Machine-learning estimates for known or invented materials:

[ML-r²SCAN+rVV10 with HSE06 band edges] Ta₂Se/ML WSi₂N₄ contact (remark: this method failed a lab check): electron barrier = 0.84 eV
[ML-r²SCAN+rVV10 with HSE06 band edges] tantalum diselenide/ML molybdenum ditelluride contact (remark: this method failed a lab check): electron barrier = 1.37 eV
[ML-r²SCAN+rVV10 with HSE06 band edges] hafnium ditelluride/ML MoSi₂N₄ contact (remark: this method failed a lab check): electron barrier = 1.24 eV
[ML-r²SCAN+rVV10 with HSE06 band edges] niobium nitride (100)/ML tin monoxide contact (remark: this method failed a lab check): electron barrier = 1.36 eV
[ML-r²SCAN+rVV10 with HSE06 band edges] niobium(110)/ML phosphorene contact (remark: this method failed a lab check): electron barrier = 0.60 eV
[ML-r²SCAN+rVV10 with HSE06 band edges] thallium(101̄0)/ML hafnium diselenide contact (remark: this method failed a lab check): electron barrier = 0.18 eV
[ML-r²SCAN+rVV10 with HSE06 band edges] PdBi₂/ML tin disulfide contact (remark: this method failed a lab check): electron barrier = 0.17 eV
[ML-r²SCAN+rVV10 with HSE06 band edges] arsenic(011̄2)/ML zirconium disulfide contact (remark: this method failed a lab check): electron barrier = 0.27 eV